Surrogate-model predictions for possibly hypothetical materials.

At the ML-r²SCAN+rVV10 level, melt-quenched amorphous (P2O5)0.538(SiO2)0.462 (remark: a learned potential made the glass) shows a formation energy of -2.43 eV/atom.
According to ML-HSE06, Sn2O(CN2) (space group Pccn) has a predicted band gap of 1.99 eV.
At the ML-r²SCAN+rVV10 level, ordered Zn0.5Cd0.5As2Cl2 (space group R-3m, rhombohedral) shows an electron effective mass of 0.41 electron masses.
According to ML-r2SCAN, Sc2CdGe2 (space group P4/mbm) has a plasma frequency of 2.88 eV.
According to ML-r²SCAN+rVV10, amorphous Si72Fe26H2 at 2.569 g/cm³ (remark: a learned potential made the glass) has a formation energy of 0.11 eV/atom.
According to ML-r²SCAN+rVV10, a tetragonal ZrO2(001)/Ba2ZnAs2(010) junction (remark: this method failed a lab check) has a work of separation of 0.82 J/m².
At the ML-PBEsol + SOC level, ScTi3Cr12Ga4 (space group Pm-3m, cubic) shows a phonon-limited resistivity at 300 K of 98 μΩ cm.
According to ML-r2SCAN, MnRuIrGa (space group F-43m, cubic) has a predicted band gap of 0.00 eV.
At the ML-r²SCAN+rVV10 level, melt-quenched amorphous Si0.5Al0.35Sr0.15O0.838N0.558 (remark: a learned potential made the glass) shows a Young's modulus of 130 GPa.
At the ML model of a dielectric-dependent hybrid + SOC level, the BaHf0.75Ti0.25O3/SrSnO3 heterojunction, coherently strained to (001)-oriented Ba0.5Pb0.5TiO3 (remark: this method failed a lab check) shows an electron barrier from the first layer into the second of -0.49 eV.
At the ML-r2SCAN level, LaAu3Al3 (space group Pmmn) shows a plasma frequency of 4.22 eV.
At the ML-r²SCAN+U level, a neutral V_O center in Li4InSbO6 (space group C2, monoclinic) (under oxygen-rich conditions) shows a formation energy of 4.12 eV.
At the ML-r²SCAN+U level, NiMnSeO6 (space group P4_2nm, tetragonal) (remark: without LO-TO splitting) shows a highest zone-center phonon of 770 cm⁻¹.
According to ML-r²SCAN+rVV10, melt-quenched amorphous Ge5Te12Se7S76 (remark: a learned potential made the glass) has a formation energy of 0.06 eV/atom.
At the ML-r²SCAN+rVV10 level, BL SnTeS (remark: this method failed a lab check) shows a work of separation of 0.267 J/m².
According to ML-r²SCAN+rVV10, the (112) surface of Hf4GeC2 (space group Cmcm) has a surface energy of 2.35 J/m².